Throughout this document, values are a machine-learned model's estimates of what the named functional would produce, not calculations or measurements. Some random noise has been added.

The surrogate r2SCAN functional places the relaxed separation work for Ca(001) in contact with ScB$_{2}$(10$\bar{1}$1) across an interface containing an amount of C equivalent to 1.88 ML (remark: not checked against measurements) at 1.6 J/m2.
For Pt(111)/corundum-type Al$_{2}$O$_{3}$(11$\bar{2}$0) with 1.4e15 atoms/cm² of S between film and substrate (remark: not checked against measurements), the relaxed film-substrate work of separation at the surrogate r2SCAN level of theory is about 0.3 J/m2.
With the surrogate HSE06 functional, the E$_{b}$ for neutral defects (positive = bound) for interstitial B complexed with interstitial Ni in cadmium telluride works out to 2.4 eV.
For Ru(0001) on baddeleyite-type HfO$_{2}$(001) with H at 8.8 atoms per nm² trapped beneath the film (remark: not checked against measurements), we find the surrogate r2SCAN work of separation after relaxation to be about 0.56 J/m2.
For Pd(111) on corundum-type In$_{2}$O$_{3}$(11$\bar{2}$0) with an amount of F equivalent to 0.43 ML trapped beneath the film (remark: not checked against measurements), the surrogate r2SCAN relaxed film-substrate work of separation is 1.3 J/m2.
When the WSi$_{2}$/Ge(110) interface with the Pt interstitial (remark: an idealized interface) is treated with surrogate r2SCAN, the segregation energy per atom (most stable interface position minus a position inside the semiconductor) is -3.0 eV.
For the Cl_Ge–N_Ge center in Ge, surrogate HSE06 gives the E_bind (positive = bound) for neutral pair from neutral constituents as about 1.9 eV.
The surrogate r2SCAN result for the best-site segregation energy of Zr$_{2}$Rh (relaxed from COD 1524522) on Ge(111) with a single Na interstitial at the interface (remark: an idealized interface) is -1.5 eV.
Surrogate HSE06 | the Cr–Li complex (Cr_i–Li_Zn) in cubic ZnTe | E_bind (isolated defects minus complex) for neutral pair from neutral constituents | 2.6 eV
